Estimates, from a fitted model

# ML-estimated volume per atom [Å³ per atom]; ML-estimated isotropic shear modulus [GPa]; ML-estimated heat of formation [eV/atom]
CsYSe2 | 32.1, 23, -2.0
Ge4H10Zn | 13.44, 10, 0.11
H10C3SSe3Cl | 13.43, 5.0, -0.10
Br9In3Mo2 | 30.5, 7.8, -0.8
Ba2Fe2H2O8Si | 12.90, 36, -2.3
Cs2F6RbRh | 19.51, 16, -2.6
PbCa(BO3)F (Cm) | 14.19, 28, -2.7
F8N22Ni3 | 13.73, 13, -0.32
F13LiReRh3S2 | 13.05, 22, -1.9
CaH2S2 | 18.38, 12, -1.1
As12Cs6O55Re6 | 16.05, 20, -1.6
CuIn5O10Tm | 12.53, 59, -2.1
Au3Ta | 16.83, 57, -0.08
CeNiO3 | 11.68, 72, -2.7
Cr2S6Te | 19.61, 27, -0.53
AsBCa3O3 | 17.05, 41, -2.6
Ba2H4NiO10P2 (P-1) | 11.40, 30, -2.2
As6BH4NO2 | 16.08, 12, -0.44
AgCa3Si2 | 24.4, 35, -0.53
BaCl6Sn | 28.2, 10, -1.8
As2C2PbS2 | 21.5, 10, 0.15
Mg5Fe6H18O30 | 9.33, 32, -1.4
InS9SbTb4 | 22.4, 31, -1.7
C4MgN6 | 14.87, 12, 0.04
KSe2Tb (R-3m) | 29.0, 24, -2.0
Cd5Ni4Sc5Si6Zn12 | 16.17, 55, -0.40
Tm0.6Li1.34In1.53Al0.53 | 20.6, 30, -0.41
AlSrTm | 30.7, 23, -0.24
BrCoO (Pmmn) | 17.47, 19, -0.9
Ga3Sm | 20.0, 40, -0.58
BiS9W2 | 24.1, 14, -0.38
Pd3S2Sb2 | 19.46, 20, -0.47